Estimates for ideal, clean interfaces

ML-r2SCAN+rVV10 predicts that R-3m PtTe(0001) on P4/mmm FePt(001) has an ideal work of separation (W_sep) of 2.16 J m⁻². ML-r2SCAN+rVV10 predicts that zircon-structured HfSiO₄(101) with a Be(0001) overlayer (remark: this method failed a lab check: a work of adhesion's change between two substrates) has a separation work of 0.99 J m⁻². ML-r2SCAN+rVV10 predicts that HfW₂(110) on top of In₄Te₃(010) (remark: this method failed a lab check: work of separation) has an ideal work of separation (W_sep) of 2.12 J m⁻². ML-r2SCAN+rVV10 predicts that Sc₃InN(100) on top of NbRu(101) has an ideal work of separation (W_sep) of 3.68 J m⁻².